# Neural-network predictions for real and hypothetical materials

Calculations on monoclinic Nd3Ge2S8Br in C2/c (at a temperature of 300 K) with ML-r²SCAN yield an isotopically pure lattice thermal conductivity of 0.78 W/(m K).
Calculations on triclinic Zr15IrO32 in P1 with ML-r²SCAN yield a mean lattice thermal conductivity with one isotope of each element at 300 K by the Boltzmann equation in r2SCAN of 5.4 W/(m K).
With ML-r²SCAN, we obtain for triclinic KBa7Ta8B7O38 in P-1 (at a temperature of 300 K) an isotopically pure lattice thermal conductivity of 1.79 W/(m K).
With ML-r²SCAN, we obtain for C26H22CuN8O12 in P-1 (at 300 K) an isotopically pure lattice thermal conductivity of 1.63 W/(m K).
With ML-r²SCAN, we obtain for orthorhombic Cs4PbO4 in Cmcm (at a temperature of 300 K) an isotopically pure lattice thermal conductivity of 0.64 W/(m K).
With ML-r²SCAN+rVV10, we obtain for cubic cesium tellurium chloride in F-43m (at a temperature of 300 K) an isotopically pure lattice thermal conductivity of 0.49 W/(m K).
Calculations on monoclinic potassium dihydrogen phosphate in P2/c (temperature: 300) with ML-r²SCAN yield a mean lattice thermal conductivity with one isotope of each element at 300 K by the Boltzmann equation in r2SCAN of 1.14 W/(m K).
Calculations on ZnRa3S4 in P-43m with ML-r²SCAN+rVV10 yield a mean lattice thermal conductivity with one isotope of each element at 300 K by the Boltzmann equation in r2SCAN of 1.99 W/(m K).
Calculations on cubic Sr2CaIn2As4 in F-43m (at a temperature of 300 K) with ML-r²SCAN+rVV10 yield an isotopically pure lattice thermal conductivity of 1.71 W/(m K).
With ML-r²SCAN+rVV10, we obtain for ZnW2P2Cl2 in R-3m (temperature: 300) a mean lattice thermal conductivity with one isotope of each element at 300 K by the Boltzmann equation in r2SCAN of 20.1 W/(m K).
Calculations on Ba10Sc2Al6As2Se19 in C2/c (at 300 K) with ML-r²SCAN yield an isotopically pure lattice thermal conductivity of 0.64 W/(m K).
With ML-r²SCAN, we obtain for hexagonal Sc4Sn2Se5S5 in P63mc a mean lattice thermal conductivity with one isotope of each element at 300 K by the Boltzmann equation in r2SCAN of 4.1 W/(m K).
With ML-r²SCAN+rVV10, we obtain for orthorhombic Ca2TiSe4 in Pnma (at a temperature of 300 K) an isotopically pure lattice thermal conductivity of 2.34 W/(m K).
With ML-r²SCAN+rVV10, we obtain for K2ZnSnTe4 in I-42m a mean lattice thermal conductivity with one isotope of each element at 300 K by the Boltzmann equation in r2SCAN of 1.38 W/(m K).
Calculations on orthorhombic YCu3O2(SeO3)2I in Pmmn (at a temperature of 300 K) with ML-r²SCAN+rVV10 yield an isotopically pure lattice thermal conductivity of 1.70 W/(m K).
With ML-r²SCAN+rVV10, we obtain for tetragonal GdSeCl in P4/nmm a mean lattice thermal conductivity with one isotope of each element at 300 K by the Boltzmann equation in r2SCAN of 3.5 W/(m K).
With ML-r²SCAN, we obtain for monoclinic Cs2LiVO4 in C2/m (at a temperature of 300 K) an isotopically pure lattice thermal conductivity of 0.86 W/(m K).
With ML-r²SCAN, we obtain for Ba3GaSb3 in Pnma (temperature: 300) a mean lattice thermal conductivity with one isotope of each element at 300 K by the Boltzmann equation in r2SCAN of 1.02 W/(m K).
With ML-r²SCAN, we obtain for monoclinic CuYSiS3 in C2/m (temperature: 300) a mean lattice thermal conductivity with one isotope of each element at 300 K by the Boltzmann equation in r2SCAN of 1.97 W/(m K).
With ML-r²SCAN, we obtain for monoclinic BaTi2Te5 in C2 a mean lattice thermal conductivity with one isotope of each element at 300 K by the Boltzmann equation in r2SCAN of 0.67 W/(m K).
Calculations on trigonal Mg2CdO3 in P-3m1 with ML-r²SCAN+rVV10 yield a mean lattice thermal conductivity with one isotope of each element at 300 K by the Boltzmann equation in r2SCAN of 11.7 W/(m K).
Calculations on tetragonal Tm2O2Te in I4/mmm with ML-r²SCAN yield a mean lattice thermal conductivity with one isotope of each element at 300 K by the Boltzmann equation in r2SCAN of 5.6 W/(m K).
Calculations on cubic Gd3Y2Bi3O12 in Im-3m with ML-r²SCAN yield a mean lattice thermal conductivity with one isotope of each element at 300 K by the Boltzmann equation in r2SCAN of 1.88 W/(m K).
Calculations on SmV2O6(IO3) in Pbcm with ML-r²SCAN yield a mean lattice thermal conductivity with one isotope of each element at 300 K by the Boltzmann equation in r2SCAN of 2.03 W/(m K).